Surrogate-model predictions

## monoclinic hafnia (P2$_1$/c, monoclinic), Li atom occupying a Hf lattice site complexed with vanadium at an interstitial site
ML-predicted HSE06 hybrid DFT results
remark: shallow levels aren't counted
(2-/3-) defect level above the top of the valence band: 4.99 eV